Task: estimate the ML-HSE06 result for BiCoO₄ (I4₁md, No. 109).
Answer: estimated band gap 0.8 eV

Task: estimate the ML-r2SCAN result for a-SiO₂/a-HfO₂ (oxide layer: 75% Zr + 25% Ta) (remark: a learned potential made the glass; this method failed a lab check; the HfO2 is largely crystalline).
Answer: threshold shift -0.10 V